# Estimates from a network trained on simulations for possibly hypothetical materials (not calculations)

melt-quenched amorphous In30Bi21Te49 | ML-r2SCAN+rVV10 (remark: a learned potential made the glass) | Young's modulus 26.9 GPa
melt-quenched amorphous (ZnO)0.68(SiO2)0.2(ZrO2)0.12 | ML-r2SCAN+rVV10 (remark: a learned potential made the glass) | Young's modulus 92 GPa
melt-quenched amorphous Nb27Ge16Sb24Te33 | ML-r2SCAN+rVV10 (remark: a learned potential made the glass) | mass per unit volume 6.19 g/cm^3
CuFe2SnC2O4F12 in C2/c | ML-r2SCAN+U+rVV10 | incompressibility 48.8 GPa
GeNiSi2 in P21/m, #11, (10-3) slab | an ML model of the study of adsorption in HSE06+D4 (starting from r2SCAN's structures) | H adsorption energy (HSE06+D4) -0.66 eV
amorphous Ge38S37Te25 | ML-r2SCAN+rVV10 (remark: a learned potential made the glass) | Young's modulus 22.7 GPa
amorphous SiO2/HfO2 stack with an oxide layer whose cations are 75% thorium and 25% boron | ML-DFT (r2SCAN) (remark: a learned potential made the glass; this method failed a lab check; the HfO2 is largely crystalline) | threshold-voltage change (ΔVTH) -0.379 V
PdCaAsO in P4/nmm, #129 | ML-DFT (r2SCAN) | ΔHf -1.71 eV per atom
Ra6Tl2PbN3Cl11 in P1 | ML-r2SCAN+rVV10 | estimated band-gap energy 2.21 eV
cesium magnesium titanium oxide (Cs2MgTiO4) in Cmc21, #36, neutral V_O, oxygen-rich environment | ML-r2SCAN+U | formation energy E_f 6.18 eV
BeTe (100)/TeO2 (101) heterostructure | ML-r2SCAN+rVV10 with HSE06 band edges | valence band offset ΔEv (positive if lower in TeO2) 2.61 eV
single-layer BiOI/Rh (110) | ML-r2SCAN+rVV10 with HSE06 band edges (remark: this method failed a lab check) | Schottky barrier height for electrons -0.43 eV